Machine-learning estimates, not calculations

| formula | method | remark | W_sep [J/m^2] |
|---|---|---|---|
| GeS(100) covered by Ni3C(01-12) | estimated r2SCAN+rVV10 | this method failed a lab check: work of separation | 2.57 |
| I4/mcm Mo5Ge3(110) on P6222 NbGe2(0001) | estimated r2SCAN+rVV10 | - | 3.61 |